Machine-learning estimates, not calculations

## baddeleyite-type HfO2, complex of vanadium at an interstitial site and F at an interstitial site
estimated HSE06 results
E_b (positive = bound) for F_i[−] + vanadium_i[3+] → (F_i–vanadium_i)[2+]: 1.1 eV